Estimates from a network trained on simulations (not calculations).

SnSO3 [Pnma, #62]; ML-r2SCAN meta-GGA; mean electron effective mass: 1.0 m_e
C14H16N2O6S2 [P21/c, #14]; ML-r2SCAN+rVV10; mean electron effective mass: 5 m_e